Within ML-HSE06, O3 P2 Pt1 Se3 (R3, no. 146) is found to have an ε_∞ of 5.24.
the junction between AlAsP (P content 12.5%) and Al₀.₃₁₂₅Ga₀.₆₈₇₅As₀.₇₅Sb₀.₂₅, pseudomorphic on GaAs₀.₉₃₇₅Sb₀.₀₆₂₅(001) was studied in ML-HSE06+SOC (remark: this method failed a lab check), where its valence band offset of the first layer with respect to the second layer equals -0.84 eV.
C6 Ho2 O18 Rb3 Sc1 (C2/c, no. 15) was studied in ML-HSE06, where its ε_∞ equals 2.61.
Neutral V_Pd in As3 Pd1 (Cmce, no. 64) (Pd-rich) was studied in ML-r²SCAN, where its formation energy E_f equals 1.70 eV.
Within ML-r2SCAN+rVV10, the (0001) Sb1 Sn2 surface (P-3m1, no. 164) is found to have an electron work function of 4.33 eV.
Hᵢ in Co2 Ge3 Te3 (R-3, no. 148) (under the most favorable growth conditions for the defect) was studied in ML-r2SCAN with HSE06 band edges (remark: further charges may be stable), where its defect formation energy with E_F halfway between the VBM and CBM equals 1.34 eV.
Within ML-r²SCAN, Cu2 O5 Sc2 (P2₁/m, no. 11) is found to have an estimated bandgap of 0.96 eV.
Within ML-HSE06, Pb1 Pt2 Sm3 Y2 (I-42m, no. 121) (remark: 4f levels left out) is found to have an estimated bandgap of 0.00 eV.